Formula	Symmetry	System	Method	Remark	Result
monolayer BiOBr on TiC(100)	-	-	ML-r²SCAN+rVV10 with HSE06 band edges	this method failed a lab check	Schottky barrier height for electrons -0.2 eV
Al₀.₆₂₅Ga₀.₃₇₅As₀.₆₂₅P₀.₃₇₅/InₓAl₁₋ₓAs (x = 0.8125) heterojunction (substrate: GaAs(001))	-	-	ML-HSE06 + SOC	this method failed a lab check	valence band lineup (Al₀.₆₂₅Ga₀.₃₇₅As₀.₆₂₅P₀.₃₇₅ measured from In₀.₈₁₂₅Al₀.₁₈₇₅As) -0.6 eV
Sr3Pt2Ir9	Immm	-	ML-DFT (r2SCAN)	-	Drude plasma frequency 3.2 eV
Sr₂Mn₅Cu₅	P6̄2m	V_{Cu}⁰, in the copper-rich limit	ML-DFT (r2SCAN)	-	E_form 0.9 eV
NiSrCu₂O₄(102) surface	P4/mmm	-	ML-DFT (r2SCAN)	-	surface energy per unit area 1.0 J m-2
single-layer ZrNCl/Nb(100) interface	-	-	ML-r²SCAN+rVV10 with HSE06 band edges	this method failed a lab check	Schottky barrier height for electrons -0.2 eV
amorphous Hf50Co44B6 oxynitride with 7% N	-	-	ML-r²SCAN+rVV10	a learned potential made the glass	modulus of elasticity 126 GPa
BaSrTi₂O₆(110) [I4mm] [perovskite (100)]/MgIn₂S₄(100) [Fd3̄m] stack	-	-	ML-r²SCAN+rVV10 with HSE06 band edges	-	valence band lineup (BaSrTi₂O₆ measured from MgIn₂S₄) -0.5 eV
InₓGa₁₋ₓP (x = 0.125)/InAs heterojunction (substrate: AlSb(001))	-	-	ML-HSE06 + SOC	this method failed a lab check	valence band lineup (In₀.₁₂₅Ga₀.₈₇₅P measured from InAs) 0.1 eV
V	Im-3m	dilute Rh solute	ML-DFT (r2SCAN)	-	solution energy referenced to the solute's elemental chemical potential -1.7 eV
Ga₂O₃–Al₂O₃ glass (77 mol% Ga₂O₃, 23 mol% Al₂O₃)	-	-	ML-DFT (r2SCAN)	a learned potential made the glass	low-frequency dielectric constant 11
Ti3GaO2	P63/mmc	-	ML-DFT (r2SCAN)	-	average linear thermal expansion coefficient at 300 K 9 ppm/K